# Surrogate-model predictions for real and hypothetical materials (not first-principles results)

We ran ML-r²SCAN+rVV10 with HSE06 band edges on a vacancy on the O sublattice in monoclinic C14H12Fe2N2O6 (space group P21/c) (remark: further charges may be stable) and found that its (+/0) level relative to the valence band maximum is 1.1 eV. When Ga-site Si in monoclinic AuGaS2 (space group Cc) (in the growth that favours it most) is calculated with ML-r²SCAN with HSE06 band edges (remark: further charges may be stable), the midgap formation energy is 1.1 eV. When cubic trisodium niobate (space group I-43m) is calculated with ML-r2SCAN meta-GGA, the mean linear CTE at room temperature is 20 10⁻⁶/K. When triclinic Mg4GeN4 (space group P-1) is calculated with ML-r2SCAN meta-GGA, the isotopically pure average lattice thermal conductivity at room temperature (r2SCAN, BTE) is 12 W m⁻¹ K⁻¹. We ran ML-r²SCAN+rVV10 on non-crystalline Al0.59Zr0.26Hf0.1Y0.05OxNy (N/(N+O) = 0.19) (remark: a learned potential made the glass) and found that its E-modulus is 153 GPa. When the (001) face of tetragonal LaPt (space group P4/mmm) is calculated with ML-r2SCAN meta-GGA, the E_surf is 1.0 J m⁻². When orthorhombic Cd2ZnTe2S (space group Cmc21) is calculated with ML-r²SCAN+rVV10, the effective mass of holes is 0.7 m_e. We ran an ML model of the study of adsorption in HSE06 (starting from r²SCAN's structures) on the (011) surface of MnRu (space group Immm) and found that its ΔE_ads(CO) at the HSE06 level is -2.1 eV. When the (13-1) face of triclinic Ba10In2TeSe12 (space group P1) is calculated with ML-r2SCAN meta-GGA, the E_surf is 0.4 J m⁻². When I41/amd NbBO4(100) on P21/m V2O5(001) is calculated with ML-r²SCAN+rVV10 with HSE06 band edges, the valence band offset (NbBO4 relative to V2O5) is 1.5 eV. When the orthorhombic titanium monosilicide (001)/tetragonal HgCdTe2(001) [zincblende (100)] interface is calculated with ML-r²SCAN+rVV10 (remark: this method failed a lab check), the interface separation energy is 1.0 J m⁻². When non-crystalline As16Se84 is calculated with ML-r²SCAN+D3 (remark: a learned potential made the glass), the predicted energy gap excluding band tails is 1.6 eV. When Cs8Ga27As19 (space group R3) is calculated with ML-r²SCAN+rVV10, the average electron effective mass is 0.27 m_e. We ran ML-r2SCAN meta-GGA on the (001) face of tetragonal ZnSb2 (space group P43212) and found that its VBM depth below vacuum is 4.8 eV. When rhombohedral Rh2Si3Se3 (space group R-3) is calculated with ML-HSEsol, the ε_inf is 13. We ran ML-r²SCAN+rVV10 on P63/mmc Co(0001) on C2/c Cu6Sn5(110) (remark: this method failed a lab check) and found that its interface separation energy is 2.7 J m⁻². When the monoclinic Pt5Se4(001)/fcc rhodium(111) interface is calculated with ML-r²SCAN+rVV10 (remark: this method failed a lab check), the interface separation energy is 2.4 J m⁻². When the 4H-SiC–a-Ta0.6Sn0.4O2.3 interface is calculated with ML-r²SCAN with hybrid band edges (remark: a learned potential made the glass; this method failed a lab check), the conduction band offset (Ta0.6Sn0.4O2.3 relative to 4H-SiC) is -0.1 eV. We ran ML-r²SCAN+U+rVV10 on tetragonal Hf2Be4P3WO17 (space group I41/amd) and found that its predicted energy band gap is 2.7 eV. When a dilute W solute in Ga (space group P63/mmc) is calculated with ML-r2SCAN meta-GGA, the solution energy referenced to the solute's elemental chemical potential is 1.7 eV. We ran ML-r2SCAN meta-GGA on orthorhombic Zr4Co3Y (space group Pmm2) and found that its bulk modulus is 98 GPa. We ran ML-r2SCAN meta-GGA on a neutral vacancy on the C sublattice in cubic titanium monocarbide (space group Fm-3m) (C-rich) and found that its ΔEf is 0.8 eV. We ran ML-r²SCAN+rVV10 on amorphous Al66Ti34 oxide (remark: a learned potential made the glass) and found that its E-modulus is 149 GPa. When Ge vacancy in SiGePt2O8 (space group C2/m) is calculated with ML-HSE06 hybrid DFT (remark: further charges may be stable), the (+/0) level relative to the valence band maximum is 0.3 eV. When orthorhombic ZrSnGeO6 (space group Pca21) (at 300 K) is calculated with ML-r²SCAN+U, the isotope-pure lattice thermal conductivity (LTC) is 10 W m⁻¹ K⁻¹. We ran ML-HSE06 hybrid DFT on Rb4NaPu3O12 (space group Im-3m) and found that its predicted energy band gap is 2.2 eV. When ErCrCoSi2 (space group P4/nmm) is calculated with ML-r2SCAN meta-GGA, the bulk modulus is 128 GPa. When the (31-1) face of monoclinic Mg2Hf3O8 (space group C2/m) (from the bulk band edges) is calculated with ML-r2SCAN meta-GGA, the VBM depth below vacuum is 7.3 eV. When a two-layer TaNi2TeSe slab is calculated with ML-r²SCAN+rVV10 (remark: this method failed a lab check), the separation work is 0.37 J m⁻². We ran ML-r2SCAN meta-GGA on YPdNbO5 (space group Pbam) and found that its predicted energy band gap is 1.1 eV. We ran ML-r2SCAN meta-GGA on the (102) face of tetragonal Ag2FeGeSe4 (space group I-42m) and found that its r2SCAN Ead(NH3) is -1.2 eV. When LiY(SeO4)2 (space group I-4) is calculated with ML-r2SCAN meta-GGA (remark: without LO-TO splitting), the highest phonon wavenumber at q = 0 (without LO–TO splitting) is 870 cm^-1.